tetragonal Sr2NbN2 (I4/mmm) / ML-r2SCAN / elastic constant (C11) 122 GPa
monoclinic SrLa8Ir5 (C2/m) / ML-r2SCAN / elastic constant (C11) 59 GPa